Estimates, from a fitted model

# ML-estimated formation enthalpy [eV/atom]; ML-estimated thermal conductivity [W/(m K)]; ML-estimated Debye temperature θ_D [K]
Pd3Cu2S -0.25 15.5 243
AuCuTe2 -0.09 3.28 156
NbGeO4 -2.42 3.87 575
LaPtF7 -2.79 1.33 224
Cu3PtB3 -0.08 18.4 357
RbSm2HF8 -3.76 1.72 288
LuSnBi3F16 -2.77 0.67 252
MgY2MnO6 -3.21 3.10 548